Approximate values from a learned model for possibly hypothetical materials.

ML-DFT (r2SCAN) run on orthorhombic Y₂Rh₂Au (Cmmm, No. 65) finished: ε_2^inter(0.5 eV) = 41.6
ML-DFT (r2SCAN) run on hexagonal Ca₉Al₂IrAu₂ (P6/mmm, No. 191) finished: ε_2^inter(0.5 eV) = 56